Estimates, from a fitted model

Columns: ML-estimated Poisson's ratio; ML-estimated Debye characteristic temperature [K]; ML-estimated formation enthalpy [eV/atom]; ML-estimated bulk modulus [GPa]
erbium indium niobium oxide (ErIn₂NbO₇): 0.30, 450, -2.71, 173
TiZr4LaAs4: 0.26, 330, -1.23, 109
TiHf0.4N0.6: 0.25, 450, -1.29, 178
hafnium zirconium boride (Hf₀.₂₂Zr₀.₇₈B₂): 0.13, 850, -1.07, 239
HfGa12: 0.29, 250, -0.18, 71
RhBi₂IO₄: 0.31, 230, -1.11, 76
C₄RhSc₄Zr: 0.23, 540, -0.89, 154
In-Mg compound In₀.₂₅Mg₀.₇₅: 0.31, 280, -0.12, 40.2
KI2F11: 0.27, 180, -1.72, 14.2
nickel cadmium hydride (Ni₃CdH₂): 0.33, 390, -0.07, 146
NaBa₀.₅Si₁.₅O₄: 0.26, 430, -3.05, 58
Sr₂GeSe₃: 0.25, 230, -1.57, 41.0
CuBa₃C₃N₃: 0.33, 220, -0.63, 45.7
Zr0.9Ti0.1N0.935: 0.24, 590, -1.91, 238
Zr₂CuSiBi₂O₁₀: 0.29, 370, -2.51, 97
lanthanum manganese germanide (LaMn₉Ge₄): 0.22, 380, -0.30, 91
Cs₃Te₃Ga: 0.28, 110, -1.08, 12.5
gadolinium calcium rhodium oxide (Gd₂CaRh₂O₇): 0.31, 420, -2.59, 169
Br₂O₅: 0.24, 220, 0.03, 17.1
KAlS2: 0.30, 260, -1.56, 26.9
SiC₀.₈₁₃₆N₀.₂₀₃₄B₀.₀₁₉: 0.18, 1000, -0.49, 201
Ba₀.₉₂Ni₄Sb₉.₆₇Sn₂.₃₃: 0.27, 250, -0.31, 77
P0.9Bi0.1: 0.23, 290, -0.04, 38.3
tin molybdenum carbide (SnMo₂C): 0.31, 340, -0.08, 191
Mo₂BS: 0.29, 470, -0.53, 229
manganese zirconium bromide (Mn₀.₁Zr₀.₉Br₃.₁): 0.27, 140, -1.58, 13.5
InN₀.₈₉₁₈Si₀.₀₁₈₂: 0.31, 380, -0.08, 131
O₁₁Cl₆I₃Se₂ (P1̄, No. 2): 0.27, 180, -0.45, 15.9
GdIO: 0.25, 200, -2.96, 38.1
potassium yttrium samarium fluoride (KY₀.₉₇Sm₀.₀₃F₄): 0.30, 350, -4.03, 57
Os0.98Ru0.02: 0.23, 470, -0.03, 407
silver tin telluride (AgSnTe₂): 0.35, 160, -0.21, 45.3